Estimated by a model fitted to DFT

compound; space group; system; functional; remark; result
wurtzite GaN; P63mc; empty Ga lattice site with Li occupying one Ga site as its nearest neighbour; ML-HSE06; shallow levels aren't counted; ε(+1/0) referenced to the valence band edge 0.72 eV
β-Ga₂O₃; -; P-for-Ga substitution complexed with a vanadium interstitial defect; surrogate HSE06 hybrid DFT; shallow levels aren't counted; E(0/+1) - E_VBM 3.93 eV
In0.5Ga0.5As, with In and Ga in alternate (001) planes (the real alloy is mostly random); -; Fe-on-In substitution next to the Mo-on-In substitution; surrogate HSE06; shallow levels aren't counted; position of the +1/0 level above the VBM 0.14 eV
BAs; -; Zr_B with a neighbouring V_B in the 0 charge state, zinc-blende; ML-estimated r2SCAN; -; migration energy 3.98 eV
3C-SiC; -; Sb at a C site next to W substituting for Si; ML-HSE06; -; fixed-charge binding energy (q = +1) 0.52 eV
LiTaO3; R3c; Ar migration by the interstitial mechanism, rhombohedral, charge 0; estimated r2SCAN; -; activation energy for migration 0.95 eV
InGaZnO4; P2/m; Hf on Zn's site next to S on O's site, an ordered alloy; surrogate HSE06; shallow levels aren't counted; transition level above valence band (+6/+4) 0.12 eV
zircon, ZrSiO4; -; +3 state of Y in interstitial configuration; ML-HSE06; -; activation energy for migration 0.81 eV
Si2N2O; Cmc21; complex of a Mg_Si substitution and substitutional Y on the Si sublattice; surrogate HSE06; shallow levels aren't counted; CBM-referenced depth of ε(+2/+1) 6.6 eV
bixbyite In2O3; -; Al_In-Cl_i complex; surrogate HSE06; -; binding energy in the neutral charge state 0.48 eV
α-quartz SiO2; -; V_O vacancy beside tin on the silicon site; surrogate HSE06; shallow levels aren't counted; energy of the 0/-1 transition above the valence band top 6.23 eV
HfSiO4; I41/amd; As replacing a Hf atom next to a Mn_Si substitution; ML-predicted HSE06; -; binding energy (positive if they attract) (As_Hf(+1) + Mn_Si(+1) → As_Hf–Mn_Si(+2)) 0.24 eV
YF3; Pnma; chromium migration by the interstitial mechanism, orthorhombic, charge +3; ML-estimated r2SCAN; -; activation energy for migration 1.85 eV
zinc-blende SiGe; -; Cd on Ge's site next to interstitial C, an ordered alloy; surrogate HSE06; -; binding energy associated with Cd_Ge(-2) + C_i(0) → Cd_Ge–C_i(-2) 0.64 eV
quartz-type GeO2; -; first-neighbour pair formed by the S_O substitutional defect and the Na_Ge substitutional defect; estimated HSE06; shallow levels aren't counted; +3/+2 ionization level above the VBM 1.44 eV
cubic BN; -; 1NN complex of S substituting for N with the Mn-on-B substitution; estimated HSE06; -; binding energy for Mn_B(0) + S_N(+1) → Mn_B–S_N(+1) 0.23 eV